Machine-learning estimates, not calculations

## cubic HfIr3(111)/rhombohedral NiBr2(0001) stack
surrogate r2SCAN+rVV10 results
remark: this method failed a lab check: work of separation
W_sep: 0.62 J m⁻²

## cubic ScAl3(100)/hexagonal AuSn(10-11) stack
surrogate r2SCAN+rVV10 results
W_sep: 2.29 J m⁻²

## monoclinic TiO(201)/cubic Pt(100) stack
surrogate r2SCAN+rVV10 results
W_sep: 4.44 J m⁻²

## Re(0001) on GeO2(100) (rutile structure)
surrogate r2SCAN+rVV10 results
remark: this method failed a lab check: a work of adhesion's change between two substrates
W_sep: 1.71 J m⁻²

## cubic ScPt3(111)/hexagonal LiO(10-12) stack
surrogate r2SCAN+rVV10 results
remark: this method failed a lab check: work of separation
W_sep: 2.29 J m⁻²

## Pm-3m YbIn(111) on Fm-3m YH2(111)
surrogate r2SCAN+rVV10 results
W_sep: 1.55 J m⁻²

## cubic ThN(100)/cubic LaZn(110) stack
surrogate r2SCAN+rVV10 results
W_sep: 1.68 J m⁻²

## hexagonal NbN(10-10)/orthorhombic BeO2H2(001) stack
surrogate r2SCAN+rVV10 results
remark: this method failed a lab check: work of separation
W_sep: 0.56 J m⁻²

## cubic Na2Se(111)/rhombohedral RbHoSe2(10-14) stack
surrogate r2SCAN+rVV10 results
W_sep: 0.42 J m⁻²

## Ce(001)/rutile-type SnO2(101) interface
surrogate r2SCAN+rVV10 results
remark: this method failed a lab check: a work of adhesion's change between two substrates
W_sep: 6.24 J m⁻²

## cubic Li(100)/tetragonal Nb5Se4(100) stack
surrogate r2SCAN+rVV10 results
W_sep: 1.11 J m⁻²

## orthorhombic Ni3B(011)/rhombohedral NiS(11-20) stack
surrogate r2SCAN+rVV10 results
W_sep: 2.55 J m⁻²

## cubic Al(111)/tetragonal BaO2(001) stack
surrogate r2SCAN+rVV10 results
remark: this method failed a lab check: work of separation
W_sep: 3.29 J m⁻²

## Pbam Ru5Si3(110) on P63/mmc MnSb(10-10)
surrogate r2SCAN+rVV10 results
W_sep: 2.97 J m⁻²

## P42/nmc Nb4O5(201) on Pm-3m CoGa(111)
surrogate r2SCAN+rVV10 results
W_sep: 2.96 J m⁻²

## P63/mmc Mg(0001) on P63mc CdSe(10-10)
surrogate r2SCAN+rVV10 results
remark: this method failed a lab check: work of separation
W_sep: 0.77 J m⁻²

## tetragonal CoPt(101)/hexagonal BeO(10-10) stack
surrogate r2SCAN+rVV10 results
remark: this method failed a lab check: work of separation
W_sep: 1.59 J m⁻²

## Fm-3m Pt(111) on Pm-3m Ti3AlC(100)
surrogate r2SCAN+rVV10 results
W_sep: 5.33 J m⁻²

## orthorhombic HfSi2(010)/tetragonal TiGa3(001) stack
surrogate r2SCAN+rVV10 results
W_sep: 4.06 J m⁻²

## cubic Na(100)/cubic MgAu(110) stack
surrogate r2SCAN+rVV10 results
W_sep: 0.95 J m⁻²

## cubic ZrN(100)/cubic Y2C3(100) stack
surrogate r2SCAN+rVV10 results
W_sep: 1.65 J m⁻²

## cubic Li(110)/rhombohedral MgTiO3(0001) stack
surrogate r2SCAN+rVV10 results
remark: this method failed a lab check: work of separation
W_sep: 2.01 J m⁻²

## monoclinic YNbO4(22-1)/rhombohedral GeSb2Te4(0001) stack
surrogate r2SCAN+rVV10 results
W_sep: 0.34 J m⁻²

## orthorhombic Ge2ON2(100)/cubic ZnGa2O4(111) stack
surrogate r2SCAN+rVV10 results
W_sep: 1.46 J m⁻²

## P21/c MoO2(100) on I4/mcm Ta5Si3(101)
surrogate r2SCAN+rVV10 results
W_sep: 2.91 J m⁻²

## cubic HfN(100)/rhombohedral Y2C(10-14) stack
surrogate r2SCAN+rVV10 results
W_sep: 2.09 J m⁻²

## Fm-3m Rh(100) on Amm2 SrNb6O16(010)
surrogate r2SCAN+rVV10 results
remark: this method failed a lab check: work of separation
W_sep: 1.86 J m⁻²

## Cmcm NiB(010) on Pm-3m Sr3BiN(100)
surrogate r2SCAN+rVV10 results
remark: this method failed a lab check: work of separation
W_sep: 1.13 J m⁻²

## hexagonal Ho(0001)/rhombohedral Ba3Nb2O8(0001) stack
surrogate r2SCAN+rVV10 results
remark: this method failed a lab check: work of separation
W_sep: 1.2 J m⁻²

## tetragonal Ta5Ge3(110)/cubic LaPd3(111) stack
surrogate r2SCAN+rVV10 results
W_sep: 3.22 J m⁻²

## orthorhombic SrRuO3(010)/orthorhombic La2TiO5(100) stack
surrogate r2SCAN+rVV10 results
remark: this method failed a lab check: work of separation
W_sep: 2.17 J m⁻²

## P63/mmc Mg(10-10) on Pmmn RuB2(110)
surrogate r2SCAN+rVV10 results
W_sep: 2.62 J m⁻²